Surrogate-model predictions

estimated r2SCAN+rVV10 predicts that Y2C(0001) covered by tetragonal MoO2(100) has an ideal work of separation (W_sep) of 3.2 J/m^2. estimated r2SCAN+rVV10 predicts that LiPb(11-20) covered by Co2MnSi(111) has an ideal work of separation (W_sep) of 2.3 J/m^2. estimated r2SCAN+rVV10 predicts that orthorhombic perovskite-type LaGaO3(120) covered by Be(0001) (remark: this method failed a lab check: a work of adhesion's change between two substrates) has a separation work of 1.5 J/m^2. estimated r2SCAN+rVV10 predicts that P4/mbm Mo3B2(110) on Pa-3 PdAs2(110) has an ideal work of separation (W_sep) of 3.6 J/m^2. estimated r2SCAN+rVV10 gives ScN(100) covered by TaN(10-10) [P-6m2] (remark: this method failed a lab check: work of separation) an ideal work of separation (W_sep) of 1.1 J/m^2. estimated r2SCAN+rVV10 gives Ag3Sn(100) covered by V(100) an ideal work of separation (W_sep) of 2.9 J/m^2. estimated r2SCAN+rVV10 predicts that Mo2N(100) covered by Ga(100) has an ideal work of separation (W_sep) of 2.6 J/m^2. estimated r2SCAN+rVV10 predicts that P63/m Nb3Se4(10-10) on P63/mmc Re(10-11) has an ideal work of separation (W_sep) of 2.3 J/m^2. estimated r2SCAN+rVV10 gives MnP-type NiSi(011) covered by Cr(110) (remark: this method has passed no lab check, and failed one on pairs that react) a separation work of 3.8 J/m^2. estimated r2SCAN+rVV10 predicts that BaTe(100) covered by NaI(100) has an ideal work of separation (W_sep) of 0.2 J/m^2. estimated r2SCAN+rVV10 predicts that Dy2O2Te(101) covered by Mo(100) (remark: this method failed a lab check: work of separation) has an ideal work of separation (W_sep) of 1.9 J/m^2. estimated r2SCAN+rVV10 gives I4/mmm NbPd3(001) on P63/mmc Zr2InN(0001) an ideal work of separation (W_sep) of 4.8 J/m^2. estimated r2SCAN+rVV10 gives Cu(110) covered by TbHg(111) an ideal work of separation (W_sep) of 2.7 J/m^2. estimated r2SCAN+rVV10 predicts that ZrMo2(111) covered by Ir(111) has an ideal work of separation (W_sep) of 6.2 J/m^2. estimated r2SCAN+rVV10 predicts that CuCrO2(1-102) covered by TiCoSb(110) has an ideal work of separation (W_sep) of 1.5 J/m^2. estimated r2SCAN+rVV10 predicts that In4Se3(010) covered by CuGaTe2(110) has an ideal work of separation (W_sep) of 0.4 J/m^2. estimated r2SCAN+rVV10 predicts that P6/mmm TaB2(10-11) on Fm-3m TiC(100) has an ideal work of separation (W_sep) of 2.4 J/m^2. estimated r2SCAN+rVV10 predicts that Ru(10-10) covered by Tl(0001) has an ideal work of separation (W_sep) of 2.6 J/m^2. estimated r2SCAN+rVV10 predicts that Ga4GeO8(001) covered by Tm2O2S(01-11) has an ideal work of separation (W_sep) of 1.2 J/m^2. estimated r2SCAN+rVV10 gives DyCl3(010) covered by KMgF3(110) an ideal work of separation (W_sep) of 0.2 J/m^2. estimated r2SCAN+rVV10 gives TiO(201) covered by NiGe(011) an ideal work of separation (W_sep) of 2.5 J/m^2. estimated r2SCAN+rVV10 gives Ta2Se(001) covered by ZrTe(10-10) an ideal work of separation (W_sep) of 0.4 J/m^2. estimated r2SCAN+rVV10 predicts that rock salt-type NaF(110) covered by Sn(100) (remark: this method failed a lab check: a work of adhesion's change between two substrates) has a separation work of 0.4 J/m^2. estimated r2SCAN+rVV10 predicts that scheelite-type PbWO4(001) covered by Co(0001) (remark: this method failed a lab check: a work of adhesion's change between two substrates) has a separation work of 0.9 J/m^2.